Task: estimate the ML-r2SCAN+D3 result for amorphous Sb26As13Se61 (remark: a learned potential made the glass).
Answer: estimated band gap excluding tail states 1.42 eV

Q: What does ML-r2SCAN give for the (130) W$_2$Mo$_3$Si$_3$ surface (Ibam, No. 72)?
A: The E$_{surf}$ is 2.61 J m-2.

Task: estimate the ML-r2SCAN result for the crystalline PtRe/amorphous HfSiO$_4$ interface, with 4.5 O/nm² at the interface (remark: a learned potential made the glass; this method failed a lab check).
Answer: effective work function of the metal on the dielectric 5.73 eV

Task: estimate the ML-r2SCAN with HSE06 band edges result for a chromium-for-germanium substitution ($\mathrm{Cr_{Ge}}$) in ZnGe$_2$P$_2$ (P$\bar{4}$, No. 81) (in the growth that favours it most) (remark: further charges may be stable).
Answer: defect formation energy at mid-gap 1.34 eV

Q: What does ML-r2SCAN give for ScFe$_3$Pd$_4$ (P4/mmm, No. 123)?
A: The plasma frequency is 4.60 eV.

Task: estimate the ML-r2SCAN result for the Bi$_3$Ti/amorphous SiO$_2$ interface (remark: a learned potential made the glass).
Answer: unrelaxed work of separation 0.04 J m-2

Q: What does ML-r2SCAN+rVV10 with HSE06 band edges give for Pt(001) on KCl(110) (rock salt structure)?
A: The E$_c$ − E$_F$ at the interface is 3.17 eV.

Q: What does ML-r2SCAN give for the (310) ScCe$_4$C$_5$ surface (I4/m, No. 87)?
A: The E$_{surf}$ is 0.90 J m-2.